amorphous Ta60Zr40 by ML-r²SCAN (remark: a learned potential made the glass) -> formation energy 0.19 eV/atom
amorphous Ge₀.₇₁P₀.₂₉O₁.₈₃₉N₀.₂₀₄ by ML-r²SCAN+rVV10 (remark: a learned potential made the glass) -> formation energy -1.79 eV/atom
amorphous La48Si36Bi16 oxide by ML-r²SCAN+rVV10 (remark: a learned potential made the glass) -> formation energy -3.17 eV/atom
amorphous La₀.₈₇W₀.₁₃O₁.₄₃N₀.₁₇₇ by ML-r²SCAN+rVV10 (remark: a learned potential made the glass) -> formation energy -3.27 eV/atom
amorphous (HfO₂)₀.₆₁₇(Al₂O₃)₀.₁₄₃(TiO₂)₀.₂₄ by ML-r²SCAN+rVV10 (remark: a learned potential made the glass) -> formation energy -3.53 eV/atom
amorphous (TiO₂)₀.₆₉₃(Y₂O₃)₀.₃₀₇ by ML-r²SCAN+rVV10 (remark: a learned potential made the glass) -> formation energy -3.62 eV/atom
amorphous Si₄₁Sb₃₉S₂₀ by ML-r²SCAN+rVV10 (remark: a learned potential made the glass) -> formation energy 0.00 eV/atom
amorphous Y₉Ge₂₅Te₁₁Se₅₅ by ML-r²SCAN+rVV10 (remark: a learned potential made the glass) -> formation energy -0.35 eV/atom
amorphous (HfO₂)₀.₅₈₁(BaO)₀.₃₄₄(Nb₂O₅)₀.₀₇₅ by ML-r²SCAN+rVV10 (remark: a learned potential made the glass) -> formation energy -3.50 eV/atom
amorphous Sn59In18Hf13Ta10 oxide by ML-r²SCAN+rVV10 (remark: a learned potential made the glass) -> formation energy -2.16 eV/atom
amorphous Sn₄Ge₈₆Sb₁₀ by ML-r²SCAN+rVV10 (remark: a learned potential made the glass) -> formation energy 0.19 eV/atom
amorphous (SiO₂)₀.₇₁₅(La₂O₃)₀.₁₁₇(ZrO₂)₀.₁₆₈ by ML-r²SCAN+rVV10 (remark: a learned potential made the glass) -> formation energy -3.25 eV/atom
amorphous Sn74Sr16Cu10 oxide by ML-r²SCAN+rVV10 (remark: a learned potential made the glass) -> formation energy -1.90 eV/atom
amorphous (P₂O₅)₀.₂₇₄(SiO₂)₀.₅₁(ZrO₂)₀.₂₁₇ by ML-r²SCAN+rVV10 (remark: a learned potential made the glass) -> formation energy -2.80 eV/atom
amorphous Ba61La39 oxide by ML-r²SCAN+rVV10 (remark: a learned potential made the glass) -> formation energy -3.14 eV/atom
amorphous (Ta₂O₅)₀.₆₆₁(WO₃)₀.₂₆₁(B₂O₃)₀.₀₇₈ by ML-r²SCAN+rVV10 (remark: a learned potential made the glass) -> formation energy -2.84 eV/atom